Estimates from a network trained on simulations for possibly hypothetical materials.

| formula | space group | case | functional | remark | result |
|---|---|---|---|---|---|
| RaYb2F8 | C2/m | F vacancy | ML-r²SCAN+rVV10 with HSE06 band edges | further charges may be stable | trap level E_t − E_v (1+/0) 5.07 eV |
| YRh2Ga3 intermetallic | Cmcm, No. 63 | - | ML-r2SCAN | - | bulk modulus B 128 GPa |
| Ag(001) on LiCl(001) (rock salt structure) | - | - | ML-r²SCAN+rVV10 | this method failed a lab check | work of separation 0.37 J m⁻² |
| amorphous Pd43W30Si27 oxide | - | - | ML-r²SCAN with HSE06's shift | a learned potential made the glass; this method failed a lab check | predicted Tauc gap 3.71 eV |
| niobium manganese silicide (Nb2Mn3Si) | I4_1/amd, No. 141 | - | ML-r2SCAN | - | formation energy per atom -0.29 eV per atom |
| amorphous Ta74Ti17Hf9 oxide | - | - | ML-r²SCAN with HSE06's shift | a learned potential made the glass; this method failed a lab check | predicted Tauc gap 4.46 eV |
| Hf6MnRu5 intermetallic | Immm, No. 71 | - | ML-r2SCAN | - | elastic shear modulus 108 GPa |
| amorphous As17Ga12Te71 | - | - | ML-r²SCAN+rVV10 | a learned potential made the glass | formation energy per atom 0.00 eV per atom |